Estimates from a network trained on simulations for known or invented materials (not first-principles results):

Formula, Symmetry, System, Method, Remark, Result
Sr₄HfO₆, P4bm, "O vacancy diffusion, ion charge: -2, path: the easiest", ML-HSE06 on a learned potential's paths, -, barrier height for migration 0.64 eV
Ba on GaP(001), -, -, ML-r2SCAN, -, specific interfacial energy -1.71 J m-2
V₇Cu₂Si₅N₃, P1̄, -, ML-r2SCAN, -, formation enthalpy -0.69 eV per atom
Cr (110) coating on MoSi₂ (001) (molybdenum disilicide structure), -, -, ML-r2SCAN+rVV10, this method failed a lab check, separation work 4.22 J m-2
Sr₂AgSn₅(110), I4mm, -, ML-r2SCAN, -, E_vac − EF 3.56 eV
"Pm-3m TbMg(100) on F-43m ZnS(111)A, fit 2", -, -, ML-r2SCAN+rVV10 with HSE06 band edges, this method failed a lab check; 4f levels left out, Schottky barrier Φn 1.03 eV
Nb12O11, P3121, -, ML-r2SCAN, -, formation enthalpy -2.11 eV per atom
"a-Y₂O₃–SiO₂–MgO (53.8 mol% Y₂O₃, 27.7 mol% SiO₂, 18.5 mol% MgO)", -, -, ML-r2SCAN, a learned potential made the glass, ΔE_form -3.47 eV per atom
NaMg₆CuRh₄O₄, I4/mmm, -, ML-r2SCAN+U, -, K0 137 GPa
crystalline ScTaN₂ gate on amorphous HfO₂, -, -, ML-r2SCAN, a learned potential made the glass; this method failed a lab check, gate electrode EWF 3.55 eV
Ba₄SrLa₃Zn₃TaO₁₅(112̄3), P6₃mc, -, ML-r2SCAN, -, surface energy per unit area 1.06 J m-2
Rb₂CdSn₂S₄, Iba2, -, ML-r2SCAN and PBEsol+U, -, ε∞ 6.06
SrCoO3, P63/mmc, -, ML-r2SCAN+U, -, estimated band gap 1.19 eV
solid solution of arsenic in nickel at a temperature of 600 K, -, -, ML-r2SCAN, -, grain boundary segregation free energy -0.63 eV
W₂C (101) [Pbcn] deposited on CaMg₂As₂ (0001) [P3̄m1], -, -, ML-r2SCAN+rVV10 with HSE06 band edges, this method failed a lab check, Schottky barrier Φn 0.58 eV
a-Hf₀.₈₈Si₀.₁₂O₀.₈₂N₀.₇₉, -, -, ML-r2SCAN+rVV10, a learned potential made the glass, Young's modulus 163 GPa
Cs₂OsCl₅F, I4mm, -, ML-r2SCAN+rVV10, -, CBM effective mass 29 m_0
GaFe₄N₄(011̄5), R3̄m, -, ML-r2SCAN, -, surface energy per unit area 1.12 J m-2
Mg₂Ge (111) [Fm3̄m]/HfO₂ (010) [Pbca], -, -, ML-r2SCAN+rVV10 with HSE06 band edges, -, barrier height for holes going from the film to the substrate 4.83 eV
a-Si₃₁S₆₉ (at.%), -, -, an ML model of a learned potential, -, ρ 1.79 g/cm^3
Bi₂C₂O₇, P3₂, -, ML-r2SCANh, -, ε∞ 4.03
Os (0001) coating on B-terminated AlB₂ (0001) (aluminium diboride structure), -, -, ML-r2SCAN+rVV10, this method failed a lab check, separation work 4.45 J m-2
AgInGe₂Sb₄, I4̄2m, -, ML-r2SCAN, -, modulus of elasticity in shear 21.4 GPa
Ti₄Nb₈ZnCo₃O₃₂, C2/m, -, ML-r2SCAN+U, -, hole effective mass 10.7 m_0